According to ML-r2SCAN, non-crystalline Ta–Y–Ge–O (20.6 at.% Ta, 7.8 at.% Y, 2.8 at.% Ge and 68.8 at.% O) (remark: a learned potential made the glass) has a static dielectric constant of 17.4.
According to ML-r2SCAN+rVV10, glassy Te-S-As-Si (23 at.% S, 11 at.% As and 7 at.% Si, balance Te) (remark: a learned potential made the glass) has a Young's modulus of 17.7 GPa.
At the ML-r2SCAN level, the a-SiO2/a-HfO2 heterostructure with a ternary oxide interlayer of 50 cation% Be and 50 cation% Ho at a cation sheet density of 10.9×10¹⁴ cm⁻² (remark: a learned potential made the glass; this method failed a lab check; the HfO2 is largely crystalline) shows a threshold shift of -0.183 V.
At the ML-r2SCAN+rVV10 level, glassy Si-Fe-H (37 at.% Fe and 11 at.% H, balance Si, 2.816 g/cm3) (remark: a learned potential made the glass) shows a formation energy of 0.16 eV/atom.
At the ML-r2SCAN+rVV10 level, P6/mmm NbAu2(11-20) on Pbcn MgNb2O6(010), fit 2 (remark: this method failed a lab check) shows a work of separation of 1.67 J/m².
At the ML-RPBE level, a (0001) slab of TiRu5 (P-62m) shows an adsorption energy of CO by RPBE of -1.83 eV.
At the ML-HSE06 + SOC level, In0.3125Ga0.6875As0.75Sb0.25/In0.25Al0.5625Ga0.1875P on a (001) In0.25Al0.75As0.75Sb0.25 substrate (remark: this method failed a lab check) shows an electron barrier from the first layer into the second of 0.35 eV.
At the ML-r2SCAN level, Lu3Al on top of amorphous ZrO2 (remark: a learned potential made the glass) shows a unrelaxed work of separation of 4.62 J/m².
According to ML-r2SCAN+rVV10, Ama2 Sr2GeSe4(010)/F-43m BN(110) (remark: this method failed a lab check) has a work of separation of 0.39 J/m².
At the ML-PBEsol level, La3AlN (Pm-3m) shows an estimated band gap of 0.00 eV.
At the ML-r2SCAN+rVV10 level, P63/mmc MoS2(0001)/Pnma SrCaSn(100) (remark: this method failed a lab check) shows a work of separation of 0.68 J/m².
At the ML-r2SCAN+rVV10 level, Ca3Ag3SbP2Cl3 (P-1) shows a mean electron effective mass of 0.37 electron masses.
According to ML-r2SCAN, AgBiGe2Se4 (Cm) has an electronic permittivity by r2SCAN of 19.3.
At the ML-r2SCAN level, Pd3Mg2In2 (C2/m) shows a formation energy of -0.59 eV per atom.
At the ML-r2SCAN+D3 level, glassy S-As-Sb-Ge (29 at.% As, 18 at.% Sb and 12 at.% Ge, balance S) (remark: a learned potential made the glass) shows a formation energy of -0.08 eV/atom.
At the ML-r2SCAN+rVV10 level, melt-quenched amorphous Fe-Ge (34 at.% Ge, balance Fe) (remark: a learned potential made the glass) shows a density of 7.57 g/cm³.
According to ML-r2SCAN+rVV10, P21/m HfS3(001)/P63/mmc Co(0001) (remark: this method failed a lab check) has a work of separation of 1.70 J/m².
According to ML-HSE06, Na7BiMn2HgSnO12 (C2) has an estimated band gap of 2.34 eV.
According to ML-r2SCAN, LiVWO6 (P-421m) (remark: without LO-TO splitting) has a highest zone-center phonon frequency of 961 cm⁻¹.
According to ML-r2SCAN+rVV10, a (1 0 1) slab of Tl5Ag4Rb10S20 (P-1) has a work function of 4.13 eV.
According to ML-r2SCAN, the Si(001)–Co interface, with segregated Se has an interface energy of 0.80 J/m².
At the ML-PBEsol level, Re2OsC (P-6m2) shows a formation energy of -0.07 eV per atom.
According to ML-r2SCAN with HSE06 band edges, the AlGaAs2(110)–YC2 interface (remark: this method failed a lab check) has an electron barrier of 0.73 eV.
At the ML-HSE06 + SOC level, Al0.9375Ga0.0625As0.875P0.125/MgS0.5Se0.5 on a (001) InAs0.875P0.125 substrate (remark: this method failed a lab check) shows a hole barrier from the first layer into the second of 1.69 eV.
At the ML-r2SCAN with HSE06 band edges level, In incorporated on the Cd sublattice in ordered Cd0.75Zn0.25S (P-43m) (remark: further charges may be stable) shows a transition level above valence band (+1/0) of 2.32 eV.
At the ML-r2SCAN+rVV10 with HSE06 band edges level, a Pm-3m SmRh(110)/R-3m TlBiTe2(10-14) stack (remark: this method failed a lab check; 4f levels left out) shows an electron barrier of -0.34 eV.
According to ML-r2SCAN+rVV10, K(110) on HfGeO4(001) (scheelite structure) (remark: this method failed a lab check) has a work of separation of 0.73 J/m².
At the ML-r2SCAN with hybrid band edges level, amorphous Zr0.9Ga0.1O1.95 on GaN (remark: a learned potential made the glass; this method failed a lab check) shows an electron barrier of 1.36 eV.
According to an ML model of a learned potential, amorphous Mg57Se43 oxynitride with 5% N has a density of 3.50 g/cm³.
According to ML-RPBE, a (3 1 2) slab of Ti4Zn4Si7 (I4/mmm) has an adsorption energy of H by RPBE of -0.39 eV.
At the ML model of a learned potential level, glassy Se-S-As (38 at.% S and 9 at.% As, balance Se) shows a density of 3.34 g/cm³.
At the ML-r2SCAN level, Mg2Pt2Al3 (C2/m) shows a formation energy of -0.81 eV per atom.